Estimates, from a fitted model

# ML-estimated lattice thermal conductivity [W/mK]; ML-estimated highest phonon frequency [cm⁻¹]
La1 S1 Sb1 Te2 (R3m) = 0.9, 244
Ca(BeSb)2 = 7.5, 452
Fe1 Si6 Zn1 (Im-3) = 6.8, 450
Nb1 Pb1 Sb1 = 2.7, 214
Ag2 Hg1 Si1 Te4 (I-42m) = 0.37, 367